Surrogate-model predictions

Q: What does ML-predicted DFT-HSE06 give for a pair made of a bismuth-for-silicon substitution and a vanadium-for-silicon substitution in 4H-silicon carbide?
A: The binding energy (positive if they attract) (Bi_Si(+1) + vanadium_Si(-1) → Bi_Si–vanadium_Si(0)) is 0.66 eV.

Q: What does ML-predicted HSE06 give for a K atom at an interstitial site beside a missing In atom in bixbyite In2O3?
A: The binding energy at E_F = the conduction band's bottom is 2.41 eV.